Neural-network predictions for real and hypothetical materials (not calculations).

Task: estimate the ML-DFT-r2SCAN result for a ScH2 contact to Ga2AsSb(110).
Answer: specific interfacial energy 0.49 J/m2

Task: estimate the ML-DFT-r2SCAN result for Au3V12Si (Pmmm).
Answer: estimated E_gap 0.00 eV

Task: estimate the ML-DFT-r2SCAN result for a dilute Si dopant in fcc germanium.
Answer: E_sol relative to the pure solute element 0.32 eV

Task: estimate the ML-DFT-r2SCAN result for Mn5V4Si (P4/mmm).
Answer: formation enthalpy -0.26 eV per atom

Q: What does ML-DFT-r2SCAN give for a dilute Ca dopant in face-centered cubic platinum?
A: The E_sol relative to the pure solute element is -2.30 eV.

Task: estimate the ML-DFT-r2SCAN result for a neutral Ti vacancy (V_Ti) in WTi5Sc2N8 (C2/m) (Ti-rich).
Answer: energy of formation 2.55 eV

Task: estimate the ML-r2SCAN+rVV10 result for amorphous B23.3Zr19.8O21.6N35.3 (remark: a learned potential made the glass).
Answer: elastic modulus 128 GPa

Q: What does ML-DFT-r2SCAN give for Ag10Co6Al15Sb (Pmm2)?
A: The formation enthalpy is -0.18 eV per atom.

Task: estimate the ML-PBEsol+U result for CuBaF4 (C2/m).
Answer: ε_inf 2.61

Q: What does ML-r2SCAN with HSE06 band edges give for V on Sc's site in Sr2Sc2O5 (C2/m) (in the growth that favours it most) (remark: further charges may be stable)?
A: The ΔH_f (E_F = E_VBM + E_g/2) is 0.01 eV.

Q: What does ML-r2SCAN+rVV10 give for RbCaCdBr5 (C2/c)?
A: The effective mass of electrons is 0.44 m_0.

Task: estimate the ML-DFT-r2SCAN result for RbZn4(BO3)3 (P2/c).
Answer: m_h* 4.7 m_0